- LaTe(100)/ZnAl2Se4(100): ML-r2SCAN+rVV10 (remark: this method failed a lab check) interfacial work of separation 0.69 J/m2
- LaCuO2(01-12)/CaSO4(010): ML-r2SCAN+rVV10 (remark: this method failed a lab check) interfacial work of separation 0.60 J/m2